# ML estimates

strontium zirconate/LaAl$_{0.5}$Sc$_{0.5}$O$_{3}$ (substrate: K$_{0.5}$Ag$_{0.5}$TaO$_{3}$(001)); an ML model of a dielectric-dependent hybrid+SOC (remark: this method failed a lab check); electron barrier from the first layer into the second: 0.90 eV
β-Al0.25In0.25Ga1.5O3/β-AlGaO3 on β-AlIn0.5Ga0.5O3(001); an ML model of a dielectric-dependent hybrid+SOC (remark: this method failed a lab check); electron barrier from the first layer into the second: 0.83 eV
lead hafnate/La$_{0.5}$Y$_{0.5}$ScO$_{3}$ (substrate: BiScO$_{3}$(001)); an ML model of a dielectric-dependent hybrid+SOC (remark: this method failed a lab check); electron barrier from the first layer into the second: 2.10 eV
barium stannate/strontium hafnate (substrate: SrSnO$_{3}$(001)); an ML model of a dielectric-dependent hybrid+SOC (remark: this method failed a lab check); electron barrier from the first layer into the second: 3.13 eV
β-(Al$_{0.375}$Ga$_{0.625}$)$_{2}$O$_{3}$/β-Al$_{0.75}$In$_{0.25}$GaO$_{3}$ (substrate: β-Ga$_{2}$O$_{3}$(010)); an ML model of a dielectric-dependent hybrid+SOC (remark: this method failed a lab check); electron barrier from the first layer into the second: -0.26 eV
Sr0.5Pb0.5Zr0.75Ti0.25O3/Ba0.5Ca0.5HfO3 on LSAT(001); an ML model of a dielectric-dependent hybrid+SOC (remark: this method failed a lab check); electron barrier from the first layer into the second: 1.18 eV
PbZr$_{0.5}$Ti$_{0.5}$O$_{3}$/lanthanum scandate (substrate: LaInO$_{3}$(001)); an ML model of a dielectric-dependent hybrid+SOC (remark: this method failed a lab check); electron barrier from the first layer into the second: 2.05 eV
β-(Al$_{0.125}$Ga$_{0.875}$)$_{2}$O$_{3}$/β-Al$_{0.25}$In$_{0.5}$Ga$_{1.25}$O$_{3}$ (substrate: β-Ga$_{2}$O$_{3}$(001)); an ML model of a dielectric-dependent hybrid+SOC (remark: this method failed a lab check); electron barrier from the first layer into the second: -0.39 eV